Rough figures, taken from calculations and perturbed at random

## SiC (silicon carbide) (F-43m), interstitial B (B_i) diffusion, 3C, q = +1
approximate DFT (r2SCAN) results
remark: The lowest form's or the saddle's largest moves, in the smaller cell and then in HSE06, add up to over 0.8 Å, so HSE06's value is less sure
migration barrier for 3D diffusion: 1.44 eV

## HfO2 (Pca21), Sc on Hf's site next to Si on Hf's site
approximate hybrid DFT (HSE06) results
remark: the host may rearrange around Sc_Hf–Si_Hf(+1)
pairing energy (energy released on pairing) for (Sc_Hf–Si_Hf)⁺ formed from Sc_Hf⁰ + Si_Hf⁺: 0.51 eV

## MgO (magnesia) (Fm-3m), Na atom occupying a Mg lattice site complexed with a Na atom occupying a Mg lattice site (Na_Mg–Na_Mg)
approximate hybrid DFT (HSE06) results
pairing energy (energy released on pairing) for (Na_Mg–Na_Mg)²⁻ formed from Na_Mg⁻ + Na_Mg⁻: -0.19 eV

## β-gallium(III) oxide, N atom occupying an O lattice site complexed with a Zr atom occupying a Ga lattice site (N_O–Zr_Ga)
approximate hybrid DFT (HSE06) results
(+/0) charge transition level above the VBM: 1.75 eV

## BN (boron nitride) (F-43m), Mg atom occupying a B lattice site complexed with a Si atom occupying a B lattice site (Mg_B–Si_B)
approximate hybrid DFT (HSE06) results
pairing energy (energy released on pairing) for n-type limit, E_F = E_c: 0.9 eV

## wurtzite aluminum nitride, Ga atom occupying an Al lattice site complexed with a N self-interstitial (Ga_Al–N_i)
approximate hybrid DFT (HSE06) results
pairing energy (energy released on pairing) for neutral pair from neutral constituents: 0.54 eV

## β-silicon nitride, Al atom occupying a Si lattice site complexed with a N vacancy (Al_Si–V_N)
approximate hybrid DFT (HSE06) results
(2+/0) charge transition level above the VBM: 0.78 eV

## zircon (ZrSiO4), F atom occupying an O lattice site complexed with a F atom occupying an O lattice site (F_O–F_O)
approximate hybrid DFT (HSE06) results
remark: F_O–F_O(0) has rearranged away from the named sites; the host may rearrange around F_O–F_O(0)
pairing energy (energy released on pairing) for neutral pair from neutral constituents: 1.67 eV

## ordered Hf0.5Zr0.5O2 (Pc), La atom occupying a Zr lattice site complexed with a N atom occupying an O lattice site (La_Zr–N_O), compositionally ordered alloy
approximate hybrid DFT (HSE06) results
(2+/+) charge transition level above the VBM: 2.07 eV

## ZnTe (zinc telluride) (F-43m), interstitial Ar (Ar_i) diffusion, zinc-blende, q = 0
approximate hybrid DFT (HSE06) results
migration barrier for 3D diffusion: 0.84 eV

## α-quartz silicon dioxide, Ge atom occupying a Si lattice site complexed with a Mg atom occupying a Si lattice site (Ge_Si–Mg_Si)
approximate hybrid DFT (HSE06) results
pairing energy (energy released on pairing) for (Ge_Si–Mg_Si)⁻ formed from Ge_Si⁰ + Mg_Si⁻: -0.23 eV

## tetragonal rutile stannic oxide, In atom occupying a Sn lattice site complexed with a N atom occupying an O lattice site (In_Sn–N_O)
approximate hybrid DFT (HSE06) results
remark: In_Sn–N_O(+4) may not be converged
(4+/3+) charge transition level above the VBM: 1.18 eV